Formula	Space group	System	Method	Remark	Result
PdH on AlAs(110)	-	-	ML-r2SCAN with HSE06 band edges	this method failed a lab check	electron barrier height 0.92 eV
GaAu4Mg2(20-1) surface	C2/m	-	ML-r2SCAN meta-GGA	-	specific surface energy 0.83 J m-2
Ba3Be on amorphous Al2O3 with 7 O/nm² between them	-	-	ML-r2SCAN meta-GGA	a learned potential made the glass	unrelaxed work of separation 2.33 J m-2
HgSO3·5H2O	P-1	-	ML-r2SCAN+rVV10	-	bulk modulus B 29.8 GPa
V2Mg6O9	R-3	-	ML-HSE06 hybrid DFT	-	heat of formation -2.79 eV per atom
MgHgZn2Se4	P-6m2	(10-11) surface	ML-r2SCAN meta-GGA	-	valence band maximum below the vacuum level 5.80 eV
W2OsSe4	P-1	W vacancy (V(W)), at the chemical potential limit most favorable to the defect	ML-r2SCAN with HSE06 band edges	further charges may be stable	defect formation energy E^f for a mid-gap Fermi level 2.81 eV
C16H6O8Ca2	P4_122	-	ML-r2SCAN+rVV10	-	heat of formation -0.78 eV per atom
Fm-3m K2SiF6(111) on P42/mnm MgH2(110)	-	-	ML-r2SCAN+rVV10 with HSE06 band edges	-	barrier height for holes going from K2SiF6 to MgH2 -3.63 eV
SiSe2	P-3m1	Al on Si's site	ML-r2SCAN+rVV10 with HSE06 band edges	further charges may be stable	(−1/0) thermodynamic transition level above the valence band edge 0.26 eV
Pd5Ba2P	I4mm	neutral P vacancy (V(P)), P-rich limit	ML-r2SCAN meta-GGA	-	E_form 2.95 eV
Pd3Ni4(10-17) surface	R-3m	-	ML-r2SCAN meta-GGA	-	specific surface energy 1.67 J m-2
Al12Ba3S20	Pmn2_1	-	ML-r2SCAN meta-GGA	-	hole effective mass mh* 8.6 mₑ
glassy Ti43Y11Te46	-	-	ML-r2SCAN meta-GGA	a learned potential made the glass	static relative permittivity 18.8
glassy As50Sb6Te10Se34	-	-	ML-r2SCAN+D3	a learned potential made the glass	estimated band gap excluding tail states 1.39 eV
amorphous In27Si40Te33	-	-	ML-r2SCAN+rVV10	a learned potential made the glass	material density 4.95 g/cm3